Rough figures, taken from calculations and perturbed at random

| crystal | symmetry | system | functional | remark | result |
|---|---|---|---|---|---|
| monoclinic HfO2 | - | Al-on-Hf substitution directly beside the In_Hf substitutional defect | approximate HSE06 | the host may rearrange around Al_Hf–In_Hf(0) | 0/-2 thermodynamic level (from VBM) 1.81 eV |
| Al2O3 | - | Cl on the O site paired with a O vacancy carrying total charge +3, corundum | approximate r2SCAN | - | migration barrier (in all three dimensions) 2.62 eV |
| SiO2 | P3221 | bromine migration by the interstitial mechanism, α-quartz, charge +1 | approximate HSE06 | - | kinetic barrier to long-range diffusion (along [0 0 1]) 0.37 eV |
| BN | F-43m | nearest-neighbor pair of Si on the B site and S replacing a N atom | approximate HSE06 | - | transition level below conduction band (+2/+1) 1.63 eV |
| HfZrO4 | Pc | nearest-neighbor pair of yttrium in place of one hafnium atom and aluminum on the zirconium site, an ordered alloy | approximate HSE06 | the host may rearrange around Al_Zr–Y_Hf(+1); the host may rearrange around Al_Zr(+1) | reaction energy gain for Al_Zr(+1) + Y_Hf(0) → Al_Zr–Y_Hf(+1) 1.34 eV |
| zinc-blende GaAs | - | Be on the Ga sublattice paired with a single Cu atom replacing Ga at nearest-neighbour distance | approximate HSE06 | - | energy lowering upon pairing, Be_Ga(-1) + Cu_Ga(-2) → Be_Ga–Cu_Ga(-3) -0.53 eV |
| 4H-SiC | - | 1NN complex of Sc on the Si sublattice with substitutional P on the Si site | approximate HSE06 | - | binding energy (positive if they attract) (P_Si(+1) + Sc_Si(-1) → P_Si–Sc_Si(0)) 0.68 eV |
| bulk 2H-MoS2 | - | N_S-V_Mo pair | approximate HSE06 | N_S–v_Mo(-1) can rearrange into a lower defect; N_S–v_Mo can rearrange into a lower defect | pair binding energy (N_S(0) + v_Mo(-1) → N_S–v_Mo(-1)) 0.42 eV |
| w-AlN | - | 1NN complex of one O atom in place of a host N atom with one O atom in place of a host N atom | approximate HSE06 | - | ε(0/-2) above the valence band maximum 4.98 eV |
| monoclinic ZrO2 | P21/c | Hf on Zr's site next to Si on Zr's site | approximate HSE06 | - | ε(+1/0) measured down from the conduction band edge 4.02 eV |
| β-Si3N4 | P63/m | complex of C replacing a N atom and Ge in place of one Si atom | approximate HSE06 | - | binding energy, neutral complex from neutral partners 0.38 eV |
| tetragonal SrTiO3 | - | +1 state of the Cu interstitial | approximate r2SCAN | - | long-range migration barrier (in all three dimensions) 0.87 eV |
| hexagonal La2O3 | P-3m1 | Sr replacing a La atom beside Sr replacing a La atom | approximate HSE06 | - | complex binding energy for total charge -2 -0.09 eV |
| Y2O3 | - | -3 state of Ga substituting Y and migrating via a Y vacancy, bixbyite | approximate r2SCAN | - | rate-limiting migration barrier (in all three dimensions) 1.81 eV |
| β-Ga2O3 | - | Fe occupying one Ga site in the first coordination shell of a single Li interstitial | approximate HSE06 | - | E_B (neutral) 1.24 eV |
| TiO2 | - | +1 state of mobile interstitial Cu, rutile | approximate r2SCAN | - | energy barrier for diffusion (excluding formation) (along [0 0 1]) 0.24 eV |
| zincite (ZnO) | - | nearest-neighbour pair of In on the Zn sublattice and Na occupying one Zn site | approximate HSE06 | a level of Na_Zn may be missing | binding energy (positive if they attract) (In_Zn(+1) + Na_Zn(-1) → In_Zn–Na_Zn(0)) 0.62 eV |
| zinc-blende AlAs | F-43m | Si_Al-V_As pair | approximate HSE06 | Si_Al–v_As can rearrange into a lower defect | transition level above valence band (+2/0) 0.81 eV |
| WS2 | P63/mmc | Co migration by the interstitial mechanism, bulk 2H, charge +1, unpaired electrons: 2 | approximate r2SCAN | - | hopping barrier for long-range diffusion (within the (0 0 1) plane) 0.45 eV |
| wurtzite GaN | - | C occupying one N site and B occupying one Ga site on neighbouring sites | approximate HSE06 | - | E_B (neutral) 0.64 eV |
| zinc-blende InP | - | C on P's site next to a vacancy of P | approximate HSE06 | - | equilibrium binding energy at mid-gap 0.56 eV |
| silicon | - | Ge on Si's site next to Se on Si's site | approximate HSE06 | - | pair binding energy at total charge +2 0.2 eV |
| zircon-type ZrSiO4 | - | N_O substitution beside La in place of one Zr atom | approximate HSE06 | - | ε(0/-1) referenced to the valence band edge 2.14 eV |
| crystalline InGaZnO4, with Ga and Zn ordered in rows | - | gallium in place of one zinc atom next to a lithium atom occupying a zinc site | approximate HSE06 | - | stabilization energy of the pair in Ga_Zn(+1) + Li_Zn(-1) → Ga_Zn–Li_Zn(0) 0.24 eV |
| BAs | - | Mg atom at an interstitial site in charge state +2, zinc-blende | approximate r2SCAN | - | diffusion barrier (in all three dimensions) 1.61 eV |
| wurtzite BeO | - | substitutional F on the O sublattice beside a F atom occupying an O site | approximate HSE06 | - | equilibrium binding energy at the valence band's top -1.12 eV |
| LaAlO3 | R-3c | mobile interstitial Mn carrying total charge 0, rhombohedral, unpaired electrons: 1 | approximate HSE06 | - | migration barrier (along [1 2 -1]) 2.43 eV |